Estimated by a model fitted to DFT

At the ML-r²SCAN+rVV10 level, CuPd(110) on CaF2(110) (fluorite structure) (remark: this method failed a lab check: a work of adhesion's change between two substrates) shows a W_sep of 0.69 J m-2.
According to ML-r²SCAN+rVV10, a Pnma Mg2SiO4(101)/P63/mmc CuScO2(11-20) junction has a W_sep of 2.13 J m-2.
At the ML-r²SCAN+rVV10 level, Pnma PdGe(011) on I4/mmm HfH2(101) shows a W_sep of 2.18 J m-2.
At the ML-r²SCAN+rVV10 level, a Pbam Pb3O4(110)/P63/mmc SrIn2P2(0001) junction shows a W_sep of 1.28 J m-2.
According to ML-r²SCAN+rVV10, a Fd-3m Fe3O4(100)/R-3m PdCoO2(01-12) junction has a W_sep of 2.22 J m-2.
At the ML-r²SCAN+rVV10 level, a P6222 TaGe2(0001)/Fm-3m NdSe(100) junction shows a W_sep of 1.8 J m-2.
At the ML-r²SCAN+rVV10 level, an I41md TaP(001)/C2/m HgCdO2(100) junction (remark: this method failed a lab check: work of separation) shows a W_sep of 3.81 J m-2.
At the ML-r²SCAN+rVV10 level, a R-3m Sb(0001)/P4/nmm ZrS(001) junction shows a W_sep of 0.48 J m-2.
At the ML-r²SCAN+rVV10 level, a P42/n Zr3Si(100)/Fm-3m SrO(100) junction (remark: this method failed a lab check: work of separation) shows a W_sep of 1.48 J m-2.
At the ML-r²SCAN+rVV10 level, P-62m Pt2Ge(10-10) on P4/nmm LiOH(001) (remark: this method failed a lab check: work of separation) shows a W_sep of 0.37 J m-2.
According to ML-r²SCAN+rVV10, an Im-3m Li(110)/P4/mmm CoPt(100) junction has a W_sep of 3.65 J m-2.
At the ML-r²SCAN+rVV10 level, a Fm-3m CdO(100)/Ibam Ba2ZnBi2(010) junction shows a W_sep of 0.87 J m-2.
According to ML-r²SCAN+rVV10, a Fd-3m Ge(100)/P-3m1 Sm2O2Se(01-11) junction has a W_sep of 0.86 J m-2.
According to ML-r²SCAN+rVV10, a Pm-3m YZn(111)/I4/mcm Co2B(101) junction has a W_sep of 3.42 J m-2.
At the ML-r²SCAN+rVV10 level, P21212 Pd7Se4(010) on I-43m Pd16S7(110) shows a W_sep of 2.17 J m-2.
At the ML-r²SCAN+rVV10 level, a Fd-3m LaRh2(100)/Fm-3m ScS(100) junction shows a W_sep of 1.95 J m-2.
At the ML-r²SCAN+rVV10 level, a P63/mmc Lu(10-11)/Im-3m Nb(110) junction shows a W_sep of 3.21 J m-2.
According to ML-r²SCAN+rVV10, a Pm-3m HoTl(100)/R-3m Bi4Se3(0001) junction has a W_sep of 2.65 J m-2.
According to ML-r²SCAN+rVV10, a P6/mmm NbAu2(10-10)/R-3m PdCoO2(01-15) junction has a W_sep of 4.31 J m-2.
According to ML-r²SCAN+rVV10, a R-3m NaTmS2(10-14)/Cmc21 Bi2SiO5(100) junction has a W_sep of 1.1 J m-2.
At the ML-r²SCAN+rVV10 level, a R-3m CaCN2(01-12)/Cmcm KCuO2(110) junction shows a W_sep of 0.42 J m-2.
At the ML-r²SCAN+rVV10 level, a P4/mmm MnGa(001)/P4/nmm LaSF(001) junction (remark: this method failed a lab check: work of separation) shows a W_sep of 1.85 J m-2.
At the ML-r²SCAN+rVV10 level, a Fm-3m LaSe(100)/Pm-3m YPd3(100) junction shows a W_sep of 2.49 J m-2.
According to ML-r²SCAN+rVV10, a Cmcm NiB(010)/Fdd2 Ba3P4(110) junction (remark: this method failed a lab check: work of separation) has a W_sep of 1.23 J m-2.
At the ML-r²SCAN+rVV10 level, a C2/m CoGe(100)/P-421m BaSe3(001) junction (remark: this method failed a lab check: work of separation) shows a W_sep of 1.46 J m-2.
At the ML-r²SCAN+rVV10 level, Im-3m Cr(110) on Pm-3m RbAu(100) (remark: this method failed a lab check: work of separation) shows a W_sep of 1.54 J m-2.
At the ML-r²SCAN+rVV10 level, a Pm-3m TiTc(111)/P63/mcm Ti5Si3(0001) junction shows a W_sep of 5.43 J m-2.
At the ML-r²SCAN+rVV10 level, a Fd-3m LaNi2(111)/P63/mmc Sr(0001) junction shows a W_sep of 1.23 J m-2.
According to ML-r²SCAN+rVV10, P4/mbm Mo3B2(110) on P-3m1 TiSe2(0001) has a W_sep of 2.36 J m-2.
According to ML-r²SCAN+rVV10, a Pm-3m BaZrO3(100)/P4/nmm CaHBr(001) junction has a W_sep of 0.29 J m-2.
At the ML-r²SCAN+rVV10 level, a P63/mmc AlTi4N3(0001)/P63/mmc BN(0001) junction (remark: this method failed a lab check: work of separation) shows a W_sep of 0.93 J m-2.
At the ML-r²SCAN+rVV10 level, a F-43m ZnS(100)/Pnma LaGaO3(001) junction shows a W_sep of 0.93 J m-2.